Estimates for ideal, clean interfaces

{"compound": "Fm-3m SrCl2(110) on Fd-3m C(110)", "method": "ML-estimated r²SCAN+rVV10", "work of separation W_sep [J/m²]": 0.29}
{"compound": "monoclinic AlGa3N4(010) [wurtzite (11-20)]/HfO2(010) (Pbca)", "method": "ML-estimated r²SCAN+rVV10", "work of separation W_sep [J/m²]": 4.12}
{"compound": "hexagonal Nb4AlC3(0001)/trigonal TiS2(0001)", "method": "ML-estimated r²SCAN+rVV10", "remark": "this method failed a lab check: work of separation", "work of separation W_sep [J/m²]": 2.78}
{"compound": "MgCu2-type NdPt2(110)/rhombohedral LiPb(01-12)", "method": "ML-estimated r²SCAN+rVV10", "work of separation W_sep [J/m²]": 1.95}